Estimated by a model fitted to DFT

Compound & Method & Remark & Work of separation [J/m²] \\
\hline
pentavanadium trisilicide (100) with a tantalum nitride (10$\bar{1}$0) (P$\bar{6}$m2) overlayer & ML-estimated r2SCAN+rVV10 & - & 3.8 \\
Cmc21 WP2(111) on I-42d CuPN2(100) & ML-estimated r2SCAN+rVV10 & this method failed a lab check: work of separation & 2.4 \\
hexagonal cadmium selenide (0001)B with a Sb$_2$Te(0001) overlayer & ML-estimated r2SCAN+rVV10 & this method failed a lab check: work of separation & 0.4 \\
Pnma BaBr2(100) on Fmmm Cs2P3(001) & ML-estimated r2SCAN+rVV10 & - & 0.2 \\
Fm-3m CaO(100) on Fddd RuAl2(111) & ML-estimated r2SCAN+rVV10 & - & 1.3 \\
silver iodide (110) with a cubic lanthanum aluminate (110) overlayer & ML-estimated r2SCAN+rVV10 & - & 0.5 \\
Sr(001) on Zr-ended CaZrO3(010) (orthorhombic perovskite structure) & ML-estimated r2SCAN+rVV10 & this method failed a lab check: a work of adhesion's change between two substrates & 1.2 \\
Ti$_3$B$_4$(001) with a cesium(110) overlayer & ML-estimated r2SCAN+rVV10 & - & 0.4 \\
I4/mcm Ta2Ni(110) on Pm-3m Ni3Si(110) & ML-estimated r2SCAN+rVV10 & - & 5.8 \\
R32 Ni3Se2(10-11) on F-43m GaSb(100) & ML-estimated r2SCAN+rVV10 & this method failed a lab check: work of separation & 1.3 \\
Ir$_3$Si$_4$(100) with a nickel monoboride (010) overlayer & ML-estimated r2SCAN+rVV10 & - & 2.9 \\
Pm-3m TbMg(100) on P-43m Cu3NbS4(110) & ML-estimated r2SCAN+rVV10 & this method failed a lab check: work of separation & 2.5 \\